Approximate values: calculated results with some random noise added.

Checked the approximate r²SCAN CBO (In$_{0.5}$Ga$_{0.5}$As − InP) for the junction between the In$_{0.5}$Ga$_{0.5}$As layer and the underlying (001)-oriented InP and got about -0.54 eV.
For the CBO (AlAs − GaAs) for the junction between the AlAs layer and the underlying (001)-oriented GaAs, the approximate r²SCAN value is about 0.18 eV.
The approximate HSE06 data give the CBO (Ge − Si) for the junction formed by a layer of Ge on (001)-oriented Si as about 0.2 eV.
At the approximate r²SCAN level, the CBO (InAs − GaSb) for the interface of InAs on GaSb(001) is -0.61 eV.
The approximate r²SCAN value of the CBO (In$_{0.25}$Ga$_{0.75}$N − GaN) for the junction between the In$_{0.25}$Ga$_{0.75}$N layer and the underlying (0001)-oriented GaN is -0.51 eV.
Approximate HSE06 | the interface of Al0.5Ga0.5As on GaAs(001) | CBO (Al$_{0.5}$Ga$_{0.5}$As − GaAs) | 0.18 eV
For the junction between the In$_{0.5}$Al$_{0.5}$As layer and the underlying (001)-oriented In$_{0.5}$Ga$_{0.5}$As, we find the approximate r²SCAN CBO (In$_{0.5}$Al$_{0.5}$As − In$_{0.5}$Ga$_{0.5}$As) to be 0.8 eV.
For the interface of In0.5Ga0.5As on InP(001), the CBO (In$_{0.5}$Ga$_{0.5}$As − InP) at the approximate HSE06 level of theory is -0.34 eV.
Entry for the interface between the GaP film and the Si(001) substrate: approximate HSE06 CBO (GaP − Si) = 0.32 eV.
In the approximate r²SCAN description of the junction between the Al$_{0.25}$Ga$_{0.75}$N layer and the underlying (0001)-oriented GaN, the CBO (Al$_{0.25}$Ga$_{0.75}$N − GaN) is about 0.41 eV.
The predicted CBO (Ge − Si$_{0.25}$Ge$_{0.75}$) for the interface of Ge on Si0.25Ge0.75(001) (remark: the alloy is an ordered stand-in), using approximate r²SCAN, is about 0.17 eV.
Based on approximate r²SCAN, the CBO (Al$_{0.5}$Ga$_{0.5}$As − GaAs) for the junction between the Al$_{0.5}$Ga$_{0.5}$As layer and the underlying (001)-oriented GaAs is estimated at about 0.04 eV.
Question: For the interface of Ge on Si0.25Ge0.75(001) (remark: the alloy is an ordered stand-in), what is the CBO (Ge − Si$_{0.25}$Ge$_{0.75}$) in approximate r²SCAN? Answer: 0.0 eV.
For the interface of Ge on Si0.25Ge0.75(001) (remark: the alloy is an ordered stand-in), the CBO (Ge − Si$_{0.25}$Ge$_{0.75}$) at the approximate r²SCAN level of theory is 0.1 eV.
Going by approximate HSE06, the CBO (Ge − Si) for the junction formed by a layer of Ge on (111)-oriented Si should be 0.4 eV.
